# A fitted model's guesses for materials that may not exist

| Crystal | Symmetry | Theory | Predicted minimum direct band gap with spin-orbit coupling [eV] |
|---|---|---|---|
| K2HfTaTlW3O16 | Ima2 | ML-HSE06 hybrid DFT | 3.96 |
| Mg3ZnSe4 | P-43m | ML-HSE06 hybrid DFT | 3.15 |